Output of a DFT surrogate for real and hypothetical materials (not simulated directly)

crystal & symmetry & system & theory & remark & result \\
\hline
interface between AgSi and a-HfSiO$_4$ & - & - & ML-DFT-r2SCAN & a learned potential made the glass; this method failed a lab check & WF_eff 4.2 eV \\
tetragonal ordered Cd$_{0.5}$Mg$_{0.5}$I$_2$ & I4$_1$cd, #110 & temperature: 300 & ML-DFT-r2SCAN & - & r2SCAN-BTE orientationally averaged lattice thermal conductivity at 300 K in the isotopically pure limit 0.31 W/m·K \\
trigonal Sr$_4$Re$_3$ & P-3m1, #164 & (01-13) face & ML-DFT-r2SCAN & - & surface energy σ 0.4 J/m2 \\
orthorhombic VCaSiO$_4$ & Pnma, #62 & - & ML-DFT-r2SCAN & - & shear modulus of elasticity 62 GPa \\